Crystal & Symmetry & Case & Functional & Remark & Result \\
\hline
Ba2Ni4Ga3 & Cmce & (131) surface & ML-r2SCAN & - & work function 2.76 eV \\
orthorhombic Al₅Ca₁₅Sb₆P₉ & Pnma, no. 62 & - & ML-r2SCAN & without LO-TO splitting & ω_max(Γ) 439 cm⁻¹ \\
MgMo on amorphous ZrO2 with 2 O/nm² between them & - & - & ML-r2SCAN & a learned potential made the glass; this method failed a lab check & effective work function 3.57 eV \\
MgGaN & P4/nmm & Mg and Ga on each other's sites, charge: 0 & ML-r2SCAN & - & total energy change on exchanging the positions of two nearby atoms 1.39 eV \\
cubic CaTm₂S₄ & Fd-3m, no. 227 & calculated at 300 K & ML-r2SCAN+rVV10 & - & lattice thermal conductivity κ_pure of isotopically pure material 6.2 W/(m K) \\
Zr7TiPtO18 & P1 & - & ML-r2SCAN & - & low-frequency dielectric constant 24.7 \\
BaCu14O8 & F222 & - & ML-HSE06 & - & predicted energy band gap 2.03 eV \\
Pm-3m HoRh(110) on P-1 Fe3Al2Si3(001) & - & - & ML-r2SCAN+rVV10 & this method failed a lab check & work of separation per unit area 3.40 J m⁻² \\
RaAl(BO3)F2 & P-62c & (10-11) surface & ML-r2SCAN & - & surface energy per unit area 0.84 J m⁻² \\
solid solution of oxygen in molybdenum at a temperature of 450 K & - & - & ML-r2SCAN & - & GB segregation free energy -2.68 eV \\
ZrNi3 on GaSb(110) & - & - & ML-r2SCAN & - & interface energy E_int 0.72 J m⁻² \\
rhombohedral BP & R3m, no. 160 & Li interstitial defect & an ML model of the study of a defect (r2SCAN, against HSE06's band edges) & further charges may be stable & ΔE_f of the defect at midgap under optimal growth conditions for its formation 2.03 eV \\
NaTh3Tl3Ag2Cl18 & P-31c & - & ML-r2SCAN+rVV10 & without LO-TO splitting & ω_max(Γ) 300 cm⁻¹ \\
monoclinic AgRb₂CsF₆ & P2₁/c, no. 14 & - & ML-r2SCAN+rVV10 & - & predicted energy band gap 1.54 eV \\
hexagonal HfSrP₂ & P6₃/mmc, no. 194 & (11-22) surface & ML-r2SCAN & - & work function 3.31 eV \\
hexagonal Sn₂Ni₄LaBa & P-6m2, no. 187 & - & ML-r2SCAN & - & predicted energy band gap 0.00 eV \\
tetragonal SnCd₂SiP₄ & I-4, no. 82 & Tl-on-Cd substitution & ML-DD-RSH-CAM & further charges may be stable & (−/0) acceptor level above the valence band 1.85 eV \\
monolayer SnO on NbN(100) & - & - & ML-r2SCAN+rVV10 with HSE06 band edges & this method failed a lab check & n-type barrier height 1.36 eV \\
orthorhombic MgNi₅Cu₄ & Pmmm, no. 47 & (102) surface & ML-r2SCAN & - & work function 4.59 eV \\
Y3Sc3TiAl16Pt & F-43m & - & ML-r2SCAN & - & shear modulus of elasticity 78 GPa \\
solid solution of manganese in titanium at a temperature of 500 K & - & - & ML-r2SCAN & - & GB segregation free energy -0.17 eV \\
monoclinic FeK₆Sb₅S₁₂ & C2, no. 5 & (421) surface & ML-r2SCAN+rVV10 & - & surface energy per unit area 0.29 J m⁻² \\
amorphous S64Al29Sr7 oxynitride with 26% N & - & - & ML-r2SCAN & a learned potential made the glass & predicted band gap including tail states 3.33 eV \\
In₀.₀₆₂₅Al₀.₉₃₇₅As/Al₀.₈₁₂₅Ga₀.₁₈₇₅As heterostructure grown on GaAs₀.₈₇₅P₀.₁₂₅(110) & - & - & ML-HSE06 + SOC & this method failed a lab check & VBO (In₀.₀₆₂₅Al₀.₉₃₇₅As relative to Al₀.₈₁₂₅Ga₀.₁₈₇₅As) -0.01 eV \\
In0.375Ga0.625As/AlAs0.875P0.125 on GaAs(001) & - & - & ML-HSE06 + SOC & this method failed a lab check & VBO (In₀.₃₇₅Ga₀.₆₂₅As relative to AlAs₀.₈₇₅P₀.₁₂₅) 0.77 eV \\
a-Ge₁₆S₂₄Se₂₇Si₁₆Te₁₇ & - & - & ML-r2SCAN+D3 & a learned potential made the glass & formation energy per atom -0.30 eV/atom \\
P63/mmc Nb2AlC(0001) on Cmc21 ZrGeTe4(010) & - & - & ML-r2SCAN+rVV10 & this method failed a lab check & work of separation per unit area 2.21 J m⁻² \\
Nb₂CS₂ contact to 1L-h-BN & - & - & ML-r2SCAN+rVV10 with HSE06 band edges & this method failed a lab check & n-type barrier height 3.98 eV \\
monoclinic IrMn₂O₄ & C2/c, no. 15 & - & ML-r2SCAN+U & - & predicted energy band gap 0.38 eV \\
monolayer ZrS3 on Au(110) & - & - & ML-r2SCAN+rVV10 & - & unrelaxed separation energy per unit area 0.71 J m⁻² \\
In0.625Al0.0625Ga0.3125As/Al0.6875Ga0.3125As0.8125Sb0.1875 on InAs(001) & - & - & ML-HSE06 + SOC & this method failed a lab check & VBO (In₀.₆₂₅Al₀.₀₆₂₅Ga₀.₃₁₂₅As relative to Al₀.₆₈₇₅Ga₀.₃₁₂₅As₀.₈₁₂₅Sb₀.₁₈₇₅) -0.01 eV \\
monoclinic NbMg₂N₃ & C2/c, no. 15 & Te-on-N substitution & ML-r2SCAN with HSE06 band edges & further charges may be stable & (0/+) donor level above the valence band 2.21 eV \\